Estimated by a model fitted to DFT

Formula & Method & Remark & Work of separation [J/m²] \\
\hline
Pm-3m CuAu3(111) on Pcca BiGaO3(010) & ML-r2SCAN+rVV10 & this method failed a lab check: work of separation & 0.54 \\
Ti$_{2}$O(10-10) covered by HfGe$_{2}$(001) & ML-r2SCAN+rVV10 & - & 3.78 \\
Tc(10-10) covered by Cr$_{2}$AlC(10-10) & ML-r2SCAN+rVV10 & - & 3.11 \\
HfSe$_{3}$(001) covered by ZnF$_{2}$(110) & ML-r2SCAN+rVV10 & - & 0.25 \\
Ca$_{2}$Ge(001) covered by LiTa$_{3}$O$_{8}$(110) & ML-r2SCAN+rVV10 & - & 1.52 \\
BaSnO$_{3}$(100) covered by K$_{3}$As(0001) & ML-r2SCAN+rVV10 & - & 1.39 \\
ThN(100) covered by ZrW$_{2}$(100) & ML-r2SCAN+rVV10 & - & 3.11 \\
ZrW$_{2}$(111) covered by B$_{13}$C$_{2}$(0001) & ML-r2SCAN+rVV10 & - & 6.2 \\
Ba$_{4}$Sb$_{2}$O(001) covered by TiAl$_{3}$(101) & ML-r2SCAN+rVV10 & this method failed a lab check: work of separation & 1.21 \\
PtF$_{4}$(010) covered by YB$_{12}$(111) & ML-r2SCAN+rVV10 & this method failed a lab check: work of separation & 4.29 \\
Pm-3m Ba3SnO(110) on Cmcm CaAg(001) & ML-r2SCAN+rVV10 & - & 0.82 \\
tetragonal ZrO$_{2}$(100) covered by ScGe(010) & ML-r2SCAN+rVV10 & this method failed a lab check: work of separation & 1.96 \\